ML estimates (not calculations).

We ran ML-DFT-HSE06 on the (010) surface of Y2W4O15 (P-1) (from the bulk band edges) and found that its ionisation energy is 9.2 eV.

We ran ML-r²SCAN+rVV10 on non-crystalline B-Sc-Si-O (cation ratio B:Sc:Si = 59:20:21) (remark: a learned potential made the glass) and found that its formation energy per atom is -2.9 eV per atom.

We ran ML-DFT-r2SCAN on tetragonal Ta2RhAu (P4mm) and found that its bulk resistivity at room temperature is 19 μΩ·cm.

When rhombohedral BaLaInTiO6 (R3) is calculated with ML-DFT-r2SCAN, the Tr(κL)/3 of the isotopically pure material at 300 K (BTE, r2SCAN functional) is 2.9 W/m·K.